Neural-network predictions for real and hypothetical materials (not calculations)

When the interface of GaAs with In0.5Al0.0625Ga0.4375As (substrate: Al0.125Ga0.875P(001)) is calculated with ML-HSE06 + spin-orbit coupling (remark: this method failed a lab check), the conduction-band offset (In0.5Al0.0625Ga0.4375As minus GaAs) is -0.44 eV.

When Mn2Bi4MoSO12 (space group P21) is calculated with ML-r2SCAN+U and PBEsol+U, the total (electronic + ionic) dielectric constant is 37.2.